# Values estimated by a neural network for possibly hypothetical materials (not simulated directly)

ML-r²SCAN+rVV10 run on hexagonal lead iodide (0001) [4H polytype] with a hexagonal magnesium(0001) overlayer (remark: this method failed a lab check) finished: W_sep = 0.20 J/m2
ML-r²SCAN+rVV10 run on P6/mmm YSi2(11-20) on Pm-3m CsAu(110) (remark: this method failed a lab check) finished: W_sep = 0.75 J/m2
ML-r²SCAN+rVV10 run on P63mc BeO(11-20) on Fm-3m SnF3(100), fit 2 (remark: this method failed a lab check) finished: W_sep = 0.60 J/m2
ML-r²SCAN+rVV10 run on orthorhombic CaNb2O4(010) with a bcc sodium(100) overlayer (remark: this method failed a lab check) finished: W_sep = 0.98 J/m2
ML-r²SCAN+rVV10 run on cubic vanadium dihydride (110) with a cubic lanthanum hexaboride (111) overlayer, fit 4 (remark: this method failed a lab check) finished: W_sep = 1.86 J/m2
ML-r²SCAN+rVV10 run on rhombohedral alumina(01-12) with an orthorhombic HfGeTe4(010) overlayer (remark: this method failed a lab check) finished: W_sep = 0.33 J/m2
ML-r²SCAN+rVV10 run on perovskite praseodymium scandate (100) with a cubic zinc sulfide (110) overlayer (remark: this method failed a lab check) finished: W_sep = 1.29 J/m2
ML-r²SCAN+rVV10 run on orthorhombic TcP3(100) with a monoclinic yttrium orthosilicate (10-1) overlayer (remark: this method failed a lab check) finished: W_sep = 0.87 J/m2